* Ga<sub>2</sub>Se<sub>5</sub> (C2/m): ML-r2SCAN+rVV10 shifted to the HSE06 gap long-wavelength birefringence 0.86
* Zr<sub>3</sub>Ti<sub>2</sub>Mo<sub>2</sub>S<sub>8</sub>O<sub>8</sub> (Cc): ML-r2SCAN+rVV10 and r2SCAN binding energy of the hole polaron 90 meV
* Ni<sub>5</sub>SbS<sub>2</sub> (I4/mmm): ML-DFT-r2SCAN ε″ (interband, 1 eV) 24.9
* KSrScSi<sub>2</sub>O<sub>7</sub> (P2<sub>1</sub>/c): ML-r2SCAN shifted to the HSE06 gap optical absorption edge at 10 μm⁻¹ (direct transitions only) 7.44 eV
* Y<sub>3</sub>Mg<sub>2</sub>Al<sub>7</sub> (R-3m): ML-DFT-r2SCAN lowest volume plasmon energy E<sub>p</sub> 13.9 eV
* Pt(NO3)2 (Pa-3): ML-r2SCAN+U and HSE06 refractive index (RI) 1.81
* Sr<sub>2</sub>CoNi<sub>3</sub>Al<sub>4</sub> (P-4m2): ML-DFT-r2SCAN real dielectric function ε<sub>1</sub>(633 nm) -8.3
* CaY5Al3 (Amm2): ML-DFT-r2SCAN ε″ (interband, 1.5 eV) 24.9
* K<sub>3</sub>CuO<sub>3</sub>Se (R3c): ML-r2SCAN shifted to the HSE06 gap long-wavelength birefringence 0.172
* ZrRu4B (P6/mmm): ML-DFT-r2SCAN Poisson ratio (ν) 0.350
* Cu<sub>2</sub>V<sub>2</sub>O<sub>7</sub> (Pc): ML-DFT-HSE06 predicted minimum vertical gap between the valence and conduction bands 3.35 eV
* C<sub>12</sub>H<sub>10</sub>O<sub>2</sub>SnTe<sub>2</sub> (P2<sub>1</sub>/c): ML-r2SCAN+rVV10 elastic stiffness C12 8 GPa
* CdY2Bi2 (C2/m): ML-r2SCAN+rVV10 formation energy E<sub>f</sub> calculated with spin–orbit coupling (SOC) -0.68 eV per atom
* K<sub>2</sub>Sr<sub>2</sub>AsF<sub>11</sub> (Pm-3m): ML-DFT-r2SCAN Young's modulus 41.8 GPa
* TlRuO3 (P31c): ML-r2SCAN+rVV10 atomisation energy per atom 4.55 eV per atom
* Fe<sub>5</sub>CoP<sub>2</sub>N<sub>4</sub> (C2): ML-DFT-r2SCAN average volume per atom 11.1 Å³/atom